ML estimates for possibly hypothetical materials.

With ML-r2SCAN+rVV10, we obtain for NiNbS<sub>4</sub> in bilayer form (remark: this method failed a lab check) a work of separation W<sub>sep</sub> of 0.349 J/m².